* CoAu [Imma], (013) surface: ML-RPBE work function 4.7 eV
* orthorhombic TcZnSi [Cmcm]: ML-DFT-PBEsol bulk modulus 195 GPa
* PtSb on a Ge(100) substrate: ML-DFT-r2SCAN interface energy 0.5 J/m²
* orthorhombic Zn4Al2P3H5(011) surface [Pmm2]: ML-DFT-r2SCAN ionization energy 5.4 eV